Machine-learning estimates, not calculations

quartz (SiO2) in P3221, oxygen–zinc complex (O_{i}–Zn_{Si})
functional: ML-HSE06 hybrid DFT
remark: shallow levels aren't counted
(-2/-1) double acceptor level below the conduction band: 3.42 eV